Machine-learning estimates

Formula; Symmetry; Theory; Estimated Eg^dir [eV]
TlO(NO₃); Amm2, no. 38; ML-r2SCAN; 1.57
RbNaAgBi; Amm2; ML-r²SCAN+rVV10; 1.00
Cs₂ZrBr₆; Fm3̄m, no. 225; ML-r²SCAN+rVV10; 3.18
PbO(C₂O₄); C2/c, no. 15; ML-r²SCAN+rVV10; 3.73
YBiOSe₂; Pnnm, no. 58; ML-GW (G0W0 from r²SCAN); 1.74
AgAl2TaO6; I-4; ML-r²SCAN+rVV10; 3.28
InMgF₅; P2₁/c, no. 14; ML-r2SCAN; 5.57
K2BaSr2O4; C2/m; ML-HSE06; 3.20
(NH₄)₂Ge₄N₁₂; C2/m, no. 12; ML-HSE06; 4.11
Rb₃CdCl₅; I4/mcm, no. 140; ML-r²SCAN+rVV10; 4.12
Sr₃Fe₂O₄Br₂; I4/mmm, no. 139; ML-r²SCAN+U; 2.34
HgZn₄CaTe₆; P4̄2₁m, no. 113; ML-r²SCAN+rVV10; 1.30
Cs₂BaCu₂Si₈Os₂O₂₅; P2₁/m, no. 11; ML-r²SCAN+U; 1.30
KTeO3F; P-3m1; ML-HSE06; 4.05
K₄Te₈AsP₃S₄; P1̄, no. 2; ML-r²SCAN+rVV10; 1.34
MgZrCoCl₆; F4̄3m, no. 216; ML-r2SCAN; 1.19